TmAu(111) [Pm3̄m]/InAs(110) [F4̄3m] stack by ML-r²SCAN+rVV10 with HSE06 band edges (remark: this method failed a lab check; 4f levels left out) → hole barrier 0.6 eV
Rb4KLiFe2F12 in R-3m by ML-r²SCAN+U → universal anisotropy index 0.3
CsAuF₄ in I4/mcm, No. 140 by ML-r2SCAN → highest longitudinal phonon frequency at gamma 630 cm-1
Zr4W5Mo3 in R-3m by ML-r2SCAN → mean sound speed 2.9 km/s
TaNi3As3 in C2/m by ML-r²SCAN+rVV10 → size of the spin polarisation at Fermi level 2 %
Li₂SnV(P₂O₇)₂ in P1, No. 1 by ML-r²SCAN+U shifted to the HSE06 gap → Abbe number 40
Al8Fe3Co9Rh in P4/mmm by ML-r2SCAN → lowest plasmon 19 eV
LaPtAu₁₁ in C2/m, No. 12 by ML-r2SCAN → bulk over shear modulus 5.8